Estimates from a network trained on simulations for known or invented materials.

With ML-DFT (r2SCAN), we obtain for rhombohedral Ba-Al-Sn compound BaAlSn6 in R-3m a bulk modulus B of 41 GPa.

With ML-r2SCAN+rVV10, we obtain for monoclinic Sb3Au6SeO3 in C2 a bulk modulus B of 48 GPa.

With ML-DFT (r2SCAN), we obtain for orthorhombic Ni-Pd-Zn compound NiPd5Zn6 in Cmmm a bulk modulus B of 162 GPa.

Calculations on tetragonal ordered Hf0.5Ti0.5Si in I4/mcm with ML-DFT (r2SCAN) yield a bulk modulus B of 150 GPa.

With ML-DFT (r2SCAN), we obtain for triclinic cadmium aluminum hafnium oxide (CdAl2HfO6) in P-1 a bulk modulus B of 146 GPa.

With ML-DFT (r2SCAN), we obtain for Sr3TbCu6NiAs7 in P4/nmm a bulk modulus B of 88 GPa.

With ML-DFT (r2SCAN), we obtain for cubic zirconium iridium boride (Zr10Ir19B16) in I-43m a bulk modulus B of 271 GPa.

With ML-r2SCAN+U, we obtain for tetragonal CuMn2Sn3P6O24 in P422 a bulk modulus B of 117 GPa.

Calculations on triclinic TiLi5GeSbSe7 in P-1 with ML-r2SCAN+rVV10 yield a bulk modulus B of 37 GPa.

With ML-DFT (r2SCAN), we obtain for rhombohedral Rh3PtNi2Mg6Ca6 in R-3m a bulk modulus B of 58 GPa.

Calculations on hexagonal Zr-Ni-Mn compound Zr3Ni3Mn2 in P63/mcm with ML-DFT (r2SCAN) yield a bulk modulus B of 127 GPa.

Calculations on cubic Ca-Sc-Bi-Rh compound CaScBi2Rh4 in Fm-3m with ML-DFT (r2SCAN) yield a bulk modulus B of 125 GPa.

With ML-DFT (r2SCAN), we obtain for Ca2ScCu2NbO8 in I4/mcm a bulk modulus B of 143 GPa.

Calculations on monoclinic aluminum titanium tantalum oxide (AlTiTaO6) in Pc with ML-DFT (r2SCAN) yield a bulk modulus B of 232 GPa.

Calculations on rhombohedral ordered Cs2Hg0.5Cd0.5As0.5P0.5 in R3m with ML-r2SCAN+rVV10 yield a bulk modulus B of 14 GPa.

Calculations on IrIn2Al4 in Cmmm with ML-DFT (r2SCAN) yield a bulk modulus B of 88 GPa.